Crystal; Symmetry; Theory; Bulk over shear modulus
C9H7ITa2S2; P21; ML-r2SCAN+rVV10; 1.92
AgRh4Ge; F-43m; ML-r2SCAN; 3.25